These calculated values have been blurred a little, so none is exact

At the approximate r2SCAN level, Mg$_\text{i}$ diffusion in TiO$_2$ (titanium dioxide) [P4$_2$/mnm] (rutile, charge state +2) shows a migration barrier along [0 0 1] of 0.49 eV.

At the approximate r2SCAN level, Mg$_\text{i}$ diffusion in C (carbon) [Fd$\bar{3}$m] (diamond-cubic, charge state +2) shows a three-dimensional migration energy of 2.26 eV.

According to approximate r2SCAN, He$_\text{i}$ diffusion in InP (indium phosphide) [F$\bar{4}$3m] (zinc-blende, charge state 0) has a three-dimensional migration energy of 0.41 eV.

At the approximate HSE06 level, Br$_\text{i}$ diffusion in CdTe (cadmium telluride) [F$\bar{4}$3m] (zinc-blende, charge state -1) shows a three-dimensional migration energy of 0.53 eV.

According to approximate r2SCAN, S$_\text{i}$ diffusion in SrTiO$_3$ (strontium titanate) [I4/mcm] (tetragonal, charge state +2) has a three-dimensional migration energy of 1.17 eV.

According to approximate r2SCAN, As$_\text{i}$ diffusion in HfSiO$_4$ (hafnium silicate) [I4$_1$/amd] (zircon-type, charge state -1) has a migration barrier along [0 0 1] of 0.74 eV.

At the approximate HSE06 level, Mg$_\text{i}$ diffusion in Y$_2$O$_3$ (yttrium oxide) [Ia$\bar{3}$] (bixbyite, charge state +2) shows a three-dimensional migration energy of 1.18 eV.

At the approximate r2SCAN level, Na migration by the interstitial mechanism in SiC [F-43m] (3C, charge +1) shows a three-dimensional migration energy of 2.26 eV.

According to approximate HSE06, Na migration by the interstitial mechanism in InGaAs2 [P-4m2] (ordered zinc-blende, charge +1) has an E$_{mig}$ within the (0 0 1) plane of 0.91 eV.

At the approximate r2SCAN level, Ga$_\text{i}$ diffusion in GeO$_2$ (germanium dioxide) [P3$_1$21] (α-quartz, charge state +1) (remark: The lowest form's or the saddle's largest moves, in the smaller cell and then in HSE06, add up to over 0.8 Å, so HSE06's value is less sure) shows a migration barrier along [0 0 1] of 0.93 eV.

At the approximate r2SCAN level, Ta migration by the vacancy mechanism in NiSi2 [Fm-3m] (fluorite-type, on Ni's site, paired with a vacancy of Ni) (remark: In r2SCAN the search met a form with two or more host atoms on other elements' sites, 1.7 eV under the path's top) shows a three-dimensional migration energy of 2.7 eV.

According to approximate HSE06, Mo migration by the interstitial mechanism in ZrSiO4 [I41/amd] (zircon-type, charge +6) has a migration barrier along [0 0 1] of 1.75 eV.

According to approximate r2SCAN, Cl$_\text{i}$ diffusion in In$_2$O$_3$ (indium oxide) [Ia$\bar{3}$] (bixbyite, charge state +1) has a three-dimensional migration energy of 1.16 eV.

According to approximate r2SCAN, P$_\text{i}$ diffusion in La$_2$O$_3$ (lanthanum oxide) [P$\bar{3}$m1] (hexagonal, charge state -1) has an E$_{mig}$ within the (0 0 1) plane of 1.2 eV.

According to approximate HSE06, As$_\text{i}$ diffusion in Y$_3$Al$_5$O$_{12}$ (YAG) [Ia$\bar{3}$d] (garnet, charge state +3) has a migration barrier along [1 1 1] of 0.98 eV.

At the approximate r2SCAN level, H$_\text{i}$ diffusion in ZrO$_2$ (zirconia) [P4$_2$/nmc] (tetragonal, charge state -1) shows a three-dimensional migration energy of 1.18 eV.

According to approximate r2SCAN, the Mo–vacancy pair moving on the Co sublattice in CoSi$_2$ (cobalt disilicide) [Fm$\bar{3}$m] (fluorite-type) has a three-dimensional migration energy of 2.28 eV.

According to approximate HSE06, the Sb–vacancy pair moving on the Si sublattice in Si (silicon) [Fd$\bar{3}$m] (diamond-cubic, charge state -1) has a three-dimensional migration energy of 1.17 eV.

According to approximate r2SCAN, He$_\text{i}$ diffusion in NiSi (nickel monosilicide) [Pnma] (orthorhombic) has a migration barrier along [0 1 0] of 0.62 eV.

At the approximate r2SCAN level, In$_\text{i}$ diffusion in AlAs (aluminum arsenide) [F$\bar{4}$3m] (zinc-blende, charge state +3) shows a three-dimensional migration energy of 1.49 eV.

According to approximate r2SCAN, H$_\text{i}$ diffusion in Al$_2$O$_3$ (alumina) [C2/m] (θ-phase, charge state +1) has a migration barrier along [0 1 0] of 0.36 eV.

At the approximate r2SCAN level, S$_\text{i}$ diffusion in BeO (beryllium oxide) [P6$_3$mc] (wurtzite, charge state -2) shows a three-dimensional migration energy of 4.36 eV.

According to approximate r2SCAN, P$_\text{i}$ diffusion in BN (boron nitride) [F$\bar{4}$3m] (zinc-blende, charge state +1) (remark: At the highest saddle the closed shell isn't the lowest electronic state) has a three-dimensional migration energy of 4.24 eV.

According to approximate r2SCAN, O migration by the interstitial mechanism in GaAs [F-43m] (zinc-blende, charge 0) has a three-dimensional migration energy of 2.19 eV.